Estimates, from a fitted model

For each compound: ML-estimated thermal conductivity k [W/(cm K)]; ML-estimated formation enthalpy [eV/atom]
SiCd0.3P2Zn0.7: 0.111 -0.38
tribarium diantimonide (Ba$_{3}$Sb$_{2}$) [#164]: 0.0104 -1.18
Co$_{2}$MnF$_{6}$: 0.0353 -2.53
K2Cu2Si6O15: 0.0380 -2.68
Tl$_{2}$HgI$_{4}$: 0.00279 -0.52
YLiTe$_{2}$ [#160]: 0.0161 -1.49
Na$_{2}$GeSO$_{6}$: 0.0269 -1.96
Nb(OCl)$_{2}$: 0.0250 -1.99